Estimated by a model fitted to DFT

Crystal & Method & Remark & Work of separation W$_{sep}$ [J m⁻²] \\
\hline
As$_{2}$Se$_{3}$(010) [P2$_{1}$/c] covered by Co(0001) [P6$_{3}$/mmc] & estimated r2SCAN+rVV10 & this method failed a lab check: work of separation & 1.8 \\